Surrogate-model predictions for real and hypothetical materials:

| crystal | theory | remark | static relative permittivity ε$_{r}$ |
|---|---|---|---|
| amorphous Sn87Ba13 oxide | ML-r2SCAN | a learned potential made the glass | 14.1 |
| amorphous Hf85Mg10Al5 oxynitride with 35% N | ML-r2SCAN | a learned potential made the glass | 21.9 |
| Al$_{27.1}$Ge$_{7.5}$P$_{1.5}$Si$_{1.5}$O$_{62.4}$ glass | ML-r2SCAN | a learned potential made the glass | 8.2 |
| tantalum-tellurium-selenium glass (43 at.% Ta, 37 at.% Te and 20 at.% Se) | ML-r2SCAN | a learned potential made the glass | 19.4 |
| amorphous Hf51Zr33Ti16 oxide | ML-r2SCAN | a learned potential made the glass | 21.9 |
| Sr$_{16.2}$Al$_{12.4}$B$_{11.5}$Si$_{2.6}$O$_{57.3}$ glass | ML-r2SCAN | a learned potential made the glass | 8.8 |
| Zn$_{39.2}$Al$_{8.6}$O$_{52.2}$ glass | ML-r2SCAN | a learned potential made the glass | 11.3 |
| amorphous Ge33S53Te14 | ML-r2SCAN | a learned potential made the glass | 8.6 |